Estimates for ideal, clean interfaces

hexagonal Zn (0001) deposited on cubic InSb (100) / ML-estimated r2SCAN+rVV10 (remark: this method failed a lab check: work of separation) / ideal work of separation: 0.78 J/m²
hexagonal CrSi₂ (101̄0) deposited on cuprite Cu₂O (110) / ML-estimated r2SCAN+rVV10 / ideal work of separation: 3.08 J/m²
Pnma PtSi(101) on Im-3m W(110) / ML-estimated r2SCAN+rVV10 / ideal work of separation: 4.07 J/m²
Pm-3n V3Sb(100) on P6/mmm ScB2(10-11) / ML-estimated r2SCAN+rVV10 / ideal work of separation: 3.36 J/m²
I41/amd Zr9S2(101) on P3121 GaPO4(10-10) / ML-estimated r2SCAN+rVV10 (remark: this method failed a lab check: work of separation) / ideal work of separation: 2.2 J/m²
Pm-3m BaMoO3(100) on Pnma ZrPtGe(001) / ML-estimated r2SCAN+rVV10 / ideal work of separation: 1.97 J/m²
Chevrel-phase Mo₃Te₄ (011̄2) deposited on FeSi-type PdGa (110) / ML-estimated r2SCAN+rVV10 / ideal work of separation: 1.19 J/m²
hexagonal Zn (0001) deposited on trigonal Te (101̄0) / ML-estimated r2SCAN+rVV10 (remark: this method failed a lab check: work of separation) / ideal work of separation: 0.53 J/m²